Approximate values from a learned model for materials that may not exist (not simulated directly):

1. ZrGaSnGeAs2 [C2/c, monoclinic]: ML-r²SCAN+rVV10 estimated E_gap 0.00 eV
2. Hf4GaC2Se [P-6m2]: ML-r²SCAN estimated E_gap 0.00 eV